Predictions of a model fitted to DFT (not calculations)

Ga1 O6 Sb1 Ti1 (#150) | ML-r²SCAN+rVV10 | mh 4.1 m0